Properties predicted by machine learning (not first-principles results):

Within ML-DFT-r2SCAN, crystalline Mo3ZrN4 on amorphous Al2O3 (remark: a learned potential made the glass; this method failed a lab check) is found to have an effective work function of 3.4 eV.
the monoclinic Fe2VTe3(10-3) surface (space group #11) was studied in an ML model of the study of adsorption in HSE06+D4 (starting from r2SCAN's structures), where its adsorption energy of H by HSE06+D4 equals 0.4 eV.